The following values are all machine-learning estimates of the named functional's results, rather than calculations or measurements. Some random noise has been added.

In estimated r2SCAN, the energy of segregation (dopant at the optimal interface site minus dopant in the semiconductor) associated with interstitial Na at the interface between YGa₆ and Si(100) (remark: an idealized interface) is -1.5 eV.
Note on C occupying one Ge site where Pd₅In₃ (relaxed from COD 1539292) meets Ge(100) (remark: an idealized interface): segregation energy (energy change on moving the dopant from inside the semiconductor to its most stable interface site) with estimated r2SCAN is -0.6 eV.
With exchange and correlation described by estimated r2SCAN, the interfacial dopant segregation energy for the S-on-Si substitution in the interfacial region of Al (fcc)/Si(110) (remark: an idealized interface) is about -2.6 eV.
Next is Sn on the Si sublattice at the interface of Si(111) with an overlayer of BeAu (remark: an idealized interface), where estimated r2SCAN puts the interface segregation energy (referenced to the dopant inside the semiconductor, negative if the best interface site attracts it) at -0.03 eV.
